Values estimated by a neural network for known or invented materials (not simulated directly).

compound, symmetry, case, method, result
ScOF, R-3m, (0001) surface, ML-RPBE, oxygen adsorption energy calculated with the RPBE functional 3.5 eV
cubic B6Ni21Y2(111) slab, "Fm-3m, no. 225", -, ML-RPBE, *OH adsorption energy ΔE from RPBE -0.8 eV
Ca4Zr3N8, C2/m, (20-1) surface, ML-DFT-r2SCAN, adsorption energy E_ads of H at the r2SCAN level -0.9 eV
tetragonal ordered ZnSe0.5S0.5(112) slab, "P-4m2, no. 115", -, ML-RPBE, carbon adsorption energy calculated with the RPBE functional 4.8 eV
cubic IrSn15Te16(321) slab, "Im-3m, no. 229", -, ML-DFT-r2SCAN, DFT-r2SCAN CO adsorption energy -1.3 eV
NiGe2, I4/mcm, (110) surface, ML-DFT-r2SCAN, adsorption energy E_ads of O at the r2SCAN level 0.5 eV
TlAg7Pt9Rh6Se31, P21, (101) surface, an ML model of the study of adsorption in HSE06 (starting from r2SCAN's structures), hybrid-DFT (HSE06) adsorption energy for *H -0.5 eV
orthorhombic Ca3MgO(130) slab, "Cmcm, no. 63", -, an ML model of the study of adsorption in HSE06+D4 (starting from r2SCAN's structures), energy of adsorption of hydrogen from D4-corrected HSE06 -0.9 eV
monoclinic Mo3O12Rh2(001) slab, "P2_1/c, no. 14", -, ML-RPBE, hydrogen adsorption energy calculated with the RPBE functional -0.9 eV
monoclinic RbS3TlZr(100) slab, "P2_1/m, no. 11", -, ML-RPBE, *CO adsorption energy ΔE from RPBE -0.1 eV
rhombohedral BiSe3Tl3(11-20) slab, "R3m, no. 160", -, ML-RPBE, hydrogen adsorption energy calculated with the RPBE functional 0.9 eV
monoclinic MoO4Rb(100) slab, "C2/m, no. 12", -, an ML model of the study of adsorption in HSE06+D4 (starting from r2SCAN's structures), adsorption energy E_ads of OH calculated using HSE06 with the D4 dispersion correction 2.1 eV
tetragonal CHf4N(110) slab, "I4_1md, no. 109", -, ML-RPBE, hydrogen adsorption energy calculated with the RPBE functional -1.1 eV
tetragonal ordered ZnTe0.75Se0.25(114) slab, "P-4m2, no. 115", -, an ML model of the study of adsorption in HSE06 (starting from r2SCAN+rVV10's structures), ΔE_ads(CO) at the HSE06 level -0.3 eV
monoclinic Ni5O6(10-1) slab, "C2/m, no. 12", -, ML-DFT-r2SCAN, adsorption energy E_ads of O at the r2SCAN level 2.8 eV
cubic ordered RuGa0.5Al0.5(331) slab, "Fm-3m, no. 225", -, an ML model of the study of adsorption in HSE06+D4 (starting from r2SCAN's structures), energy of adsorption of hydrogen from D4-corrected HSE06 -0.9 eV
trigonal N4Ti5Zn2(0001) slab, "P-3m1, no. 164", -, an ML model of the study of adsorption in HSE06+D4 (starting from r2SCAN's structures), energy of adsorption of chlorine from D4-corrected HSE06 -1.3 eV
monoclinic BiMo3(11-2) slab, "C2/m, no. 12", -, ML-RPBE, hydrogen adsorption energy calculated with the RPBE functional -0.3 eV
monoclinic PbSe8V4(112) slab, "C2/m, no. 12", -, ML-DFT-r2SCAN, DFT-r2SCAN HCOO adsorption energy -1.3 eV
tetragonal Cr4CuY(116) slab, "I4/mmm, no. 139", -, an ML model of the study of adsorption in HSE06 (starting from r2SCAN's structures), hybrid-DFT (HSE06) adsorption energy for *N -2.2 eV
orthorhombic FeIrNiV(122) slab, "Pmmm, no. 47", -, ML-RPBE, carbon adsorption energy calculated with the RPBE functional 1.7 eV
LuVSi, I-4, (103) surface, ML-RPBE, carbon adsorption energy calculated with the RPBE functional 1.3 eV
rhombohedral BiS3Y(11-20) slab, "R3c, no. 161", -, an ML model of the study of adsorption in HSE06 (starting from r2SCAN+rVV10's structures), ΔE_ads(CO) at the HSE06 level -0.5 eV
cubic CuMnPd2(110) slab, "Fm-3m, no. 225", -, ML-DFT-r2SCAN, adsorption energy E_ads of H at the r2SCAN level -0.5 eV
tetragonal Fe2MoTi3(113) slab, "P4/mmm, no. 123", -, an ML model of the study of adsorption in HSE06+D4 (starting from r2SCAN's structures), energy of adsorption of chlorine from D4-corrected HSE06 -2.8 eV
hexagonal PtSn(11-22) slab, "P6_3/mmc, no. 194", -, ML-DFT-r2SCAN, DFT-r2SCAN NH3 adsorption energy -0.8 eV
orthorhombic MgNiO3(011) slab, "Cmcm, no. 63", -, ML-DFT-r2SCAN, DFT-r2SCAN CH3 adsorption energy -1.1 eV
orthorhombic Al2AuCo2CuHf4Sn2(110) slab, "Pmm2, no. 25", -, ML-DFT-r2SCAN, adsorption energy E_ads of H at the r2SCAN level -1.1 eV
monoclinic GaIn2Mg8(201) slab, "C2/m, no. 12", -, ML-RPBE, oxygen adsorption energy calculated with the RPBE functional -1.6 eV
cubic BeRh7(111) slab, "Fm-3m, no. 225", -, ML-RPBE, *OOH adsorption energy ΔE from RPBE 3.2 eV
orthorhombic IrSc4Te(001) slab, "Pnma, no. 62", -, ML-RPBE, sulfur adsorption energy calculated with the RPBE functional -3.5 eV
Al27As26N, F-43m, (110) surface, ML-RPBE, *CO adsorption energy ΔE from RPBE -0.5 eV